Machine-learned estimates follow: all values approximate what the named method would give, and none is a calculation or measurement. Some random noise has been added.

According to ML-estimated r2SCAN, the best-site segregation energy for an interstitial Sc atom in the interfacial region of ZrRh3/Si(001) (remark: an idealized interface) equals about -3.2 eV.
Note that the ML-estimated HSE06 binding energy (drop in energy from two distant neutral defects to one neutral pair) for SiGe containing Pt occupying one Si site and the Ni-on-Si substitution as nearest neighbours is about 0.3 eV.
Evaluating the dopant segregation energy for the GdSi/Ge(110) heterointerface hosting the S interstitial (remark: an idealized interface) with ML-estimated r2SCAN gives about -2.95 eV.
This section concerns Cr(110) bonded to niobium monoxide-type NbO(110) with H impurities at 1.3e15 cm⁻² in between (remark: this method has passed no lab check, and failed one on pairs that react), whose relaxed separation work in ML-estimated r2SCAN+rVV10 is about 2.58 J/m².
